README: all listed values are machine-learned estimates of what the stated method would give and should not be cited as calculations or measurements. Some random noise has been added.

The surrogate HSE06 functional places the total binding energy for a vacancy whose nearest neighbours include two As in Si (remark: all defects neutral) at about 3.5 eV.
Applied to the Ni(111)/WO3(010) (monoclinic tungsten trioxide structure) boundary decorated with a sheet density of 4.5e14 F atoms per cm² (remark: this method failed a lab check: a work of adhesion's change between two substrates), surrogate r2SCAN+rVV10 gives the relaxed work of adhesion as about 1.0 J/m².
In surrogate HSE06, the neutral complex binding energy associated with Ag at an interstitial site and a single Zr atom replacing Ge on neighbouring sites in germanium is 2.3 eV.
Evaluating the minimum segregation energy (interface minus semiconductor interior, at the most favourable site) for one H atom in an interstitial position at the plane of contact between Hf3Ge2 and Si(001) (remark: an idealized interface) with surrogate r2SCAN gives -0.5 eV.
Going by surrogate r2SCAN+rVV10, the work of adhesion (energy per area to part the interface into relaxed surfaces, leaving the impurity where the energy is lower) for Pb(111) in contact with Pb-ended PbTiO3(100) (tetragonal perovskite structure) across an interface containing O at 4.9 atoms per nm² (remark: this method failed a lab check: a work of adhesion's change between two substrates) should be 0.4 J/m².
Surrogate r2SCAN predicts the segregation energy per dopant atom for Mg occupying one Ge site at the Ge(001) face beneath a layer of Zr (remark: an idealized interface) to be about -2.5 eV.
What does surrogate HSE06 give for the association energy (energy released on pairing, with all species neutral) of N occupying one O site and the O interstitial in adjacent positions in the rock-salt MgO lattice? about 1.16 eV.
The predicted impurity-modified work of separation for C49-type TiSi2(010) coated with Bi(0001), with N at a coverage of 1.43 ML at the boundary (remark: not checked against measurements), using surrogate r2SCAN, is about 0.61 J/m².
Within the surrogate HSE06 approximation, the binding energy (neutral pair relative to its separate neutral parts, positive if bound) for interstitial Al as a nearest neighbour of substitutional Li on the Y site in Y2O3 takes the value 7.8 eV.
Density functional theory with surrogate HSE06 puts the neutral complex binding energy for an extra Zr atom between lattice sites next to Si occupying one Ga site in GaAs (F-43m) at about 0.0 eV.
For the nearest-neighbour configuration of a single N interstitial and the Mg_Si substitutional defect in Si, the binding energy (cost of moving the two defects far apart, all species neutral) expected from surrogate HSE06 is 2.0 eV.
The predicted neutral complex binding energy for Cu at a site normally held by Si and Nb at an interstitial site on neighbouring sites in SiGe (F-43m), using surrogate HSE06, is 2.4 eV.
Surrogate HSE06 | Zr at an interstitial site held at a vacancy with four In on neighbouring lattice sites in Ge | trap binding energy (last interstitial only, all species neutral, positive if trapped) | 1.5 eV
Turning to a single Zr interstitial at the interface of YCu5 on Si(001) (remark: an idealized interface), the surrogate r2SCAN interface segregation energy amounts to about -3.03 eV.
